# ML estimates for materials that may not exist

## KMg4(PO4)3 in P-1, neutral Mg vacancy, Mg-rich
ML-DFT-r2SCAN results
E<sub>f</sub>: 9.90 eV

## rhombohedral YBiSe<sub>3</sub> in #160, neutral selenium vacancy, Se-rich
ML-r2SCAN+rVV10 results
E<sub>f</sub>: 2.38 eV

## monoclinic TeAl<sub>2</sub>Ge<sub>2</sub> in #12, neutral aluminum vacancy, Al-rich
ML-DFT-r2SCAN results
E<sub>f</sub>: 1.54 eV

## hexagonal HfTaSi in #189, neutral hafnium vacancy, Hf-rich
ML-DFT-r2SCAN results
E<sub>f</sub>: 3.94 eV

## tetragonal TiWO<sub>5</sub> in #82, neutral oxygen vacancy, O-rich
ML-r2SCAN+U results
E<sub>f</sub>: 3.91 eV

## Sr8Ba8O23 in I4mm, neutral Ba vacancy, Ba-rich
ML-r2SCAN+U results
E<sub>f</sub>: 6.56 eV

## orthorhombic TcTiO<sub>4</sub> in #65, neutral oxygen vacancy, O-rich
ML-DFT-r2SCAN results
E<sub>f</sub>: 4.41 eV

## rhombohedral strontium iron tungstate in #166, neutral iron vacancy, Fe-rich
ML-r2SCAN+U results
E<sub>f</sub>: 0.98 eV

## tetragonal ordered AgIn<sub>0.5</sub>Al<sub>0.5</sub>O<sub>2</sub> in #119, neutral aluminum vacancy, Al-rich
ML-DFT-r2SCAN results
E<sub>f</sub>: 10.86 eV

## rhombohedral KSb(PO<sub>4</sub>)<sub>2</sub> in #148, neutral oxygen vacancy, O-rich
ML-DFT-r2SCAN results
E<sub>f</sub>: 3.56 eV

## Hf2TaAl4Fe13Sn4Pd2 in P-4m2, neutral Al vacancy, Al-rich
ML-DFT-r2SCAN results
E<sub>f</sub>: 2.28 eV

## Sn5S2Br6 in C2/m, neutral Br vacancy, Br-rich
ML-r2SCAN+rVV10 results
E<sub>f</sub>: 2.61 eV

## tetragonal Rb<sub>5</sub>Mn<sub>5</sub>O<sub>13</sub> in #83, neutral oxygen vacancy, O-rich
ML-r2SCAN+U results
E<sub>f</sub>: 1.60 eV

## cubic Si<sub>3</sub>As<sub>2</sub>O<sub>9</sub> in #217, neutral silicon vacancy, Si-rich
ML-DFT-r2SCAN results
E<sub>f</sub>: 13.45 eV

## orthorhombic AuGa<sub>3</sub>O<sub>6</sub> in #26, neutral oxygen vacancy, O-rich
ML-DFT-r2SCAN results
E<sub>f</sub>: 2.15 eV

## GdGe26Si26N in R3m, neutral N vacancy, N-rich
ML-DFT-PBEsol results
E<sub>f</sub>: 2.34 eV

## rhombohedral Sb<sub>10</sub>S<sub>3</sub> in #166, neutral sulfur vacancy, S-rich
ML-r2SCAN+rVV10 results
E<sub>f</sub>: 1.47 eV

## orthorhombic Rb<sub>2</sub>As<sub>3</sub> in #69, neutral arsenic vacancy, As-rich
ML-r2SCAN+rVV10 results
E<sub>f</sub>: 1.15 eV

## orthorhombic CuCd<sub>2</sub>GaS<sub>4</sub> in #31, neutral sulfur vacancy, S-rich
ML-DFT-r2SCAN results
E<sub>f</sub>: 2.76 eV

## orthorhombic Ti<sub>3</sub>NTe in #63, neutral tellurium vacancy, Te-rich
ML-DFT-r2SCAN results
E<sub>f</sub>: 2.77 eV

## Mg2NiZn in Imm2, neutral Mg vacancy, Mg-rich
ML-DFT-r2SCAN results
E<sub>f</sub>: 1.02 eV

## monoclinic Ba<sub>2</sub>CeUO<sub>6</sub> in #12, neutral barium vacancy, Ba-rich
ML-DFT-r2SCAN results
E<sub>f</sub>: 3.02 eV

## As2Se in C2/m, neutral As vacancy, As-rich
ML-DFT-r2SCAN results
E<sub>f</sub>: 0.68 eV

## orthorhombic Ti<sub>2</sub>Cr<sub>4</sub>Ge<sub>3</sub>As<sub>3</sub> in #31, neutral chromium vacancy, Cr-rich
ML-DFT-r2SCAN results
E<sub>f</sub>: 0.79 eV

## ZnLu2O4 in Fd-3m, neutral O vacancy, O-rich
ML-r2SCAN+U results
E<sub>f</sub>: 5.93 eV

## OsInGa2 in P42nm, neutral Ga vacancy, Ga-rich
ML-r2SCAN+rVV10 results
E<sub>f</sub>: 2.81 eV

## orthorhombic Bi<sub>2</sub>Mg<sub>5</sub>NiO<sub>9</sub> in #39, neutral nickel vacancy, Ni-rich
ML-r2SCAN+U results
E<sub>f</sub>: 3.03 eV

## tetragonal titanium dioxide in #136, neutral oxygen vacancy, O-rich
ML-DFT-r2SCAN results
E<sub>f</sub>: 5.29 eV

## monoclinic LaAgGaTaO<sub>6</sub> in #4, neutral gallium vacancy, Ga-rich
ML-DFT-r2SCAN results
E<sub>f</sub>: 7.27 eV

## triclinic Sr<sub>4</sub>ZrN<sub>4</sub> in #2, neutral nitrogen vacancy, N-rich
ML-DFT-r2SCAN results
E<sub>f</sub>: 2.59 eV

## cubic LaPd<sub>3</sub>Se<sub>4</sub> in #223, neutral palladium vacancy, Pd-rich
ML-DFT-r2SCAN results
E<sub>f</sub>: 1.03 eV

## rhombohedral mercury(II) tellurite in #161, neutral tellurium vacancy, Te-rich
ML-r2SCAN+rVV10 results
E<sub>f</sub>: 4.80 eV